Calculated results with some random noise added

* o-HfO2 (Pca2_1), silicon substitutional on hafnium paired with a tantalum substitutional on hafnium: approximate HSE06 binding energy (positive if they attract) (between neutral defects) 0.23 eV
* OSn (P4/nmm), Zn_i migration, tetragonal, 2+ charge state: approximate r2SCAN migration barrier (within the (0 0 1) plane) 0.24 eV
* wurtzite GaN (P63mc), Cd on Ga's site next to a vacancy of Ga: approximate HSE06 (remark: Cd_Ga–v_Ga(0) can rearrange into a lower defect; the host may rearrange around Cd_Ga–v_Ga(0); Cd_Ga–v_Ga can rearrange into a lower defect) transition level above valence band (0/-2) 1.99 eV
* 4H-CSi (P6_3mc), hydrogen in an interstitial position paired with nitrogen in an interstitial position: approximate HSE06 (remark: N_i can rearrange into a lower defect) binding energy (positive if they attract) (H_i(+1) + N_i(0) → H_i–N_i(+1)) 2.23 eV
* SZn (F-43m), V_Zn-mediated Cu_Zn diffusion, zinc-blende, 3- charge state: approximate HSE06 (remark: The guest and the vacancy have formal charges of one sign, so they may repel, and be kept together only by the definition) migration barrier (in all three dimensions) 1.11 eV
* hexagonal La2O3 (P-3m1), Si on La's site next to interstitial O: approximate HSE06 (remark: the host may rearrange around Si_La–O_i(-3)) transition level above valence band (-1/-3) 5.24 eV
* monoclinic O2Zr, gallium substitutional on zirconium paired with a nitrogen substitutional on oxygen: approximate HSE06 transition level above valence band (+3/+2) 1.84 eV
* rutile GeO2 (P42/mnm), As on Ge's site next to Si on Ge's site: approximate HSE06 binding energy (positive if they attract) (Fermi level at mid-gap) 0.31 eV
* HfO4Zr (Pc), fluorine substitutional on oxygen paired with a zirconium-site vacancy, ordered alloy phase: approximate HSE06 (remark: F_O–v_Zr can rearrange into a lower defect) transition level above valence band (-1/-3) 2.24 eV
* cubic O3Sc2, fluorine substitutional on oxygen paired with hydrogen in an interstitial position: approximate HSE06 transition level below conduction band (+2/0) 2.45 eV
* AlLaO3 (R-3c), F_i migration, rhombohedral, 1+ charge state: approximate HSE06 (remark: r2SCAN's barrier changed by +0.34 eV from the smaller supercell to the larger, so it may not be converged in the cell's size; At the highest saddle the closed shell isn't the lowest electronic state) migration barrier (within the (0 0 1) plane) 2.28 eV
* hexagonal BN, aluminum substitutional on boron paired with a beryllium substitutional on boron: approximate HSE06 binding energy (positive if they attract) (between neutral defects) 0.86 eV
* C (Fd-3m), beryllium substitutional paired with the vacancy: approximate HSE06 binding energy (positive if they attract) (Be_C(0) + v_C(0) → Be_C–v_C(0)) 4.94 eV
* theta-Al2O3, gallium substitutional on aluminum paired with a silicon substitutional on aluminum: approximate HSE06 binding energy (positive if they attract) (between neutral defects) 0.52 eV
* HfSiO4 (I41/amd), Al on Si's site next to Ti on Hf's site: approximate HSE06 transition level above valence band (0/-1) 0.74 eV
* monoclinic Ga2O3, carbon substitutional on oxygen paired with an iron substitutional on gallium: approximate HSE06 binding energy (positive if they attract) (Fermi level at mid-gap) 0.2 eV